Formula	Space group	Theory	Cohesive energy Ec [eV/atom]
orthorhombic CsNiS3U	Cmcm	ML-DFT (r2SCAN)	4.78
monoclinic FrGa2NbSe6	P21	ML-r2SCAN+rVV10	3.93
BaCuTaSe4	P21/m	ML-r2SCAN+rVV10	4.81
LaPt2Ga2	I4/mmm	ML-DFT (r2SCAN)	5.25
CoZnAsF	P4/nmm	ML-r2SCAN+rVV10	3.55
Nb2Ru4SnGe	Pna21	ML-DFT (r2SCAN)	6.03
monoclinic Al6Ir2Mg	C2/m	ML-DFT (r2SCAN)	4.72
triclinic Ge5Pb3Sn2Te10	P1	ML-r2SCAN+rVV10	3.26
orthorhombic Ca4PdSi3	Pmm2	ML-DFT (r2SCAN)	3.90
monoclinic Mg2MnS3Sb3	P21/c	ML-DFT (r2SCAN)	3.37
RhRb2O6	Pnnm	ML-DFT (r2SCAN)	3.50
TlYTe4	P4/nbm	ML-r2SCAN+rVV10	3.58
Hf8Zr9Ti4N3	R3	ML-DFT (r2SCAN)	6.16
Mg6Zn4NiHg6Ir	Cmc21	ML-DFT (r2SCAN)	1.89
triclinic BeGe9Mg2Te12	P-1	ML-r2SCAN+rVV10	3.27
Hf36C43	R3	ML-DFT (r2SCAN)	7.77
cubic Ir2Mg	Fd-3m	ML-DFT (r2SCAN)	5.63
monoclinic GaGeRh4Zn12	C2/m	ML-DFT (r2SCAN)	2.83
orthorhombic CdInPSe	Pmn21	ML-DFT (r2SCAN)	2.89
monoclinic Mo2PdSn3Zr	Pc	ML-DFT (r2SCAN)	4.63
orthorhombic Au5Ni4	Immm	ML-DFT (r2SCAN)	3.89
trigonal CuNiTe2	P3m1	ML-DFT (r2SCAN)	3.37
Zr2Ti2Ag	I4/mmm	ML-DFT (r2SCAN)	4.73
monoclinic CaGe3Mg2Ni	C2/m	ML-DFT (r2SCAN)	3.51